Output of a DFT surrogate for real and hypothetical materials (not calculations)

Q: What does ML-r2SCAN+rVV10 with HSE06 band edges give for tetragonal Ta5Si3 (110)/δ-ZnCl2 (010) (remark: this method failed a lab check)?
A: The Schottky barrier height for electrons is 1.44 eV.